# Output of a DFT surrogate for known or invented materials (not first-principles results)

According to ML-r²SCAN, osmium dioxide on aluminum antimonide (110) has an energy per unit interface area of -4.33 J/m².
According to ML-r²SCAN+U, CsCu₂FeO₄ (Cm) has a bulk modulus K of 59 GPa.
At the ML-r²SCAN level, O₇Ta₂Ti₅Zr₂ (Pm) shows a heat of formation of -2.39 eV/atom.
At the ML-r²SCAN level, Ge₂NSSr₆ (P2₁/c) shows a plasma frequency of 1.39 eV.
At the ML-HSE level, Si on Ga's site in Ga7AlAs8 (F-43m) (remark: further charges may be stable) shows a (+/0) charge transition level above the VBM of 1.48 eV.
At the ML model of a dielectric-dependent hybrid + SOC level, AgNbO3/LaScO3 on KTaO3(001) (remark: this method failed a lab check) shows a barrier height for electrons going from the first layer to the second layer of 3.18 eV.
At the ML-r²SCAN level, the (121) surface of SrTiN2 (Pmmn) (from the bulk band edges) shows an ionization potential of 3.93 eV.
According to ML-r²SCAN, Ba₄C₃O₁₄TeZn (C2/c) has a hole effective mass of 8.0 m_0.
At the ML-r²SCAN with HSE06's shift level, melt-quenched amorphous Ca₀.₈₉Ta₀.₁₁O₁.₁₆₅ (remark: a learned potential made the glass; this method failed a lab check) shows an estimated Tauc-plot optical bandgap of 4.66 eV.
According to ML-r²SCAN, largely disordered La3Ni on amorphous ZrO2 (remark: a learned potential made the glass) has an unrelaxed W_sep of 4.26 J/m².
At the ML-r²SCAN level, Sr2EuMg2NbO8 (I4/mcm) shows a heat of formation of -3.14 eV/atom.
At the ML-HSE06 + SOC level, the GaAs₀.₃₁₂₅Sb₀.₆₈₇₅–Zn₀.₈₁₂₅Cd₀.₀₆₂₅Mg₀.₁₂₅Se heterointerface grown on Zn₀.₇₅Cd₀.₂₅Se(001) (remark: this method failed a lab check) shows a barrier height for holes going from the first layer to the second layer of 1.73 eV.
At the ML-GGA-PBEsol level, YAuO2 (R-3) shows a heat of formation of -2.22 eV/atom.
At the ML-r²SCAN level, Hf4Zr4Si9Ir9 (R-3m) shows a plasma frequency of 2.49 eV.
At the ML-r²SCAN level, BiNa₃PtS₄ (Im3̄) (remark: without LO-TO splitting) shows a highest phonon wavenumber at q = 0 (without LO–TO splitting) of 319 cm-1.
At the ML-DFT-LDA level, the (0001) surface plane of BaLi₂Pt (R3m) shows a workfunction of 2.58 eV.
At the ML-r²SCAN level, the (001) surface of CaSnO3 (Pnma) (from the bulk band edges) shows an ionization potential of 6.69 eV.
At the ML-PBEsol + SOC level, B₃Ir₇ (P6₃mc) shows a resistivity ρ at 300 K of 109 μΩ-cm.
According to ML-r²SCAN, N₃O₃Ti₄Tl₂ (P3m1) has a shear modulus of 59 GPa.
At the ML-HSE level, the (110) surface plane of KEu(SO₄)₂·H₂O (P2₁/c) (from the bulk band edges) shows an ionization potential of 8.50 eV.
According to ML-r²SCAN, F₆RhRu (R3̄) has an electron effective mass m* of 12.3 m_0.
According to ML-r²SCAN+rVV10, melt-quenched amorphous Bi₁₅Ge₃₅P₂₅Se₂₅ (remark: a learned potential made the glass) has a Young's modulus of 39.0 GPa.
According to ML-r²SCAN+rVV10, melt-quenched amorphous B₀.₆₈Mg₀.₂₃Al₀.₀₉O₁.₃₈₅ (remark: a learned potential made the glass) has a formation energy relative to the pure elements of -2.69 eV/atom.
At the ML-r²SCAN level, As₁₀Nb₂P₃Zr (P6₃/mmc) shows an estimated energy gap of 0.00 eV.
At the ML-r²SCAN level, yttrium diboride on Cd₂SeTe(001) shows an energy per unit interface area of -0.13 J/m².
At the ML-r²SCAN+rVV10 with HSE06 band edges level, Ta₃B₂(110) (P4/mbm) on top of TlErS₂(0001) (R3̄m) (remark: this method failed a lab check; 4f levels left out) shows an n-type barrier height of 0.87 eV.
According to ML-r²SCAN with HSE06's shift, melt-quenched amorphous La₀.₉₅Mg₀.₀₅OxNy (N/(N+O) = 0.3) (remark: a learned potential made the glass; this method failed a lab check) has an estimated Tauc-plot optical bandgap of 2.84 eV.
At the ML-r²SCAN+rVV10 level, the CrPSe₄ bilayer (remark: this method failed a lab check) shows a work of adhesion of 0.266 J/m².
At the ML-r²SCAN+rVV10 level, LiBeGaHg2Te5 (C2221) shows an average lattice thermal conductivity κ_L at 300 K without isotope scattering (Boltzmann transport equation, r2SCAN) of 0.88 W/mK.
According to ML-r²SCAN, Rb2PbP4O12 (I-4) has a static ε_r of 9.8.
According to ML-r²SCAN+U, F₉In₃V₂ (R3̄c) has an electron effective mass m* of 40 m_0.
At the ML-r²SCAN level, a-Fe₃₃Hf₂₁Nb₁₇Ti₂₉ (remark: a learned potential made the glass; the modulus is about 15% above a fully relaxed glass's) shows a Young's modulus of 93 GPa.